These calculated values have been blurred a little, so none is exact.

Within approximate r2SCAN, the lowest energy found relative to the nearest pair (charge -1, 3.79 Å apart) for the (V_Zn–Cl_O) defect complex in zinc oxide (ZnO) comes to about 1.0 eV.
In this work, the lowest energy found relative to the nearest pair (charge 0, 4.56 Å apart) for the (Ta_Zr–Sc_Zr) defect complex in m-zirconia at the approximate r2SCAN level is 0.12 eV.
For the (P_N–Ca_Ga) defect complex in gallium nitride (GaN) (remark: Ca_Ga–P_N can rearrange into a lower defect), the approximate r2SCAN lowest energy found relative to the nearest pair (charge -1, 3.73 Å apart) is about -0.5 eV.
Question: For the (Zr_In–Zr_In) defect complex in bixbyite indium oxide (Ia3̄, No. 206), what is the lowest energy found relative to the nearest pair (charge +2, 5.13 Å apart) in approximate r2SCAN? Answer: -0.2 eV.
The entry for the (Nb_Ti–F_O) defect complex in rutile titanium dioxide (remark: sensitive to the host's soft mode) records the approximate r2SCAN lowest energy found relative to the nearest pair (charge +2, 3.56 Å apart) as about 0.1 eV.
The table lists the approximate r2SCAN lowest energy found relative to the nearest pair (charge +2, 4.34 Å apart) for Cl on O's site next to F on O's site in α-Al2O3 (R-3c) as about 0.4 eV.
In this work, the lowest energy found relative to the nearest pair (charge -1, 3.23 Å apart) for the (P_N–Be_Ga) defect complex in gallium nitride (GaN) (remark: Be_Ga–P_N can rearrange into a lower defect) at the approximate r2SCAN level is about 0.40 eV.
The approximate r2SCAN data give the lowest energy found relative to the nearest pair (charge +1, 3.92 Å apart) for the (Zr_Hf–F_O) defect complex in monoclinic hafnium oxide as 0.1 eV.
The approximate r2SCAN functional places the lowest energy found relative to the nearest pair (charge -2, 4.6 Å apart) for the (N_O–Lu_Hf) defect complex in m-hafnium oxide at -0.16 eV.
Approximate r2SCAN puts the lowest energy found relative to the nearest pair (charge +1, 3.22 Å apart) for the (Ga_Al–F_O) defect complex in α-alumina (R3̄c, No. 167) at about 0.3 eV.
Approximate r2SCAN predicts the lowest energy found relative to the nearest pair (charge +2, 4.47 Å apart) for the (V_O–Al_Y) defect complex in C-type yttrium oxide to be 1.49 eV.
Evaluating the lowest energy found relative to the nearest pair (charge 0, 4.85 Å apart) for the (N_O–F_O) defect complex in monoclinic zirconia with approximate r2SCAN gives 0.03 eV.
With approximate r2SCAN, the lowest energy found relative to the nearest pair (charge -2, 4.77 Å apart) for the (V_S–C_S) defect complex in 2H-molybdenum disulfide (P6₃/mmc, No. 194) is 0.53 eV.
The approximate r2SCAN value of the lowest energy found relative to the nearest pair (charge +2, 3.65 Å apart) for the (Sn_Ga–F_O) defect complex in β-gallium oxide is about -0.64 eV.
Note that the approximate r2SCAN lowest energy found relative to the nearest pair (charge 0, 3.85 Å apart) for the (Li_Zn–F_O) defect complex in IGZO (InGaZnO₄) (P2/m, No. 10, chemically ordered alloy) is 0.5 eV.
